Estimates for ideal, clean interfaces

When ThGe (100) on CaAg (001) is calculated with ML-r²SCAN+rVV10, the interfacial work of separation is 1.45 J m-2.
When P42/mnm RuO2(110) on P-62m NaO(10-10) is calculated with ML-r²SCAN+rVV10 (remark: this method failed a lab check: work of separation), the interfacial work of separation is 1.42 J m-2.
We ran ML-r²SCAN+rVV10 on I41/amd MoB(001) on P63/mmc Hf(0001) and found that its interfacial work of separation is 5.02 J m-2.
When technetium (0001) on Ba4Sb2O (101) is calculated with ML-r²SCAN+rVV10 (remark: this method failed a lab check: work of separation), the interfacial work of separation is 1.55 J m-2.
We ran ML-r²SCAN+rVV10 on scandium monosulfide (100) on HfSiS (001) and found that its interfacial work of separation is 1.27 J m-2.
We ran ML-r²SCAN+rVV10 on Pnma SrRuO3(010) on P-3m1 Sc2C(10-10) and found that its interfacial work of separation is 4.76 J m-2.
We ran ML-r²SCAN+rVV10 on ScPt (111) on diplatinum silicide (101) and found that its interfacial work of separation is 2.92 J m-2.
When SrMg (110) on pentamolybdenum trisilicide (110) is calculated with ML-r²SCAN+rVV10, the interfacial work of separation is 2.17 J m-2.
When Pnma CsPbBr3(010) on Pm-3m BaSnO3(100) is calculated with ML-r²SCAN+rVV10, the interfacial work of separation is 1.19 J m-2.
When tungsten (110) in contact with cobalt disilicide (110) is calculated with ML-r²SCAN+rVV10 (remark: this method has passed no lab check, and failed one on pairs that react), the interfacial work of separation is 4.63 J m-2.
We ran ML-r²SCAN+rVV10 on TbZn (110) on indium fluoride (01-12) (remark: this method failed a lab check: work of separation) and found that its interfacial work of separation is 3 J m-2.
When P-62m Pd2Si(10-10) on I41/amd YSi2(103) is calculated with ML-r²SCAN+rVV10, the interfacial work of separation is 2.61 J m-2.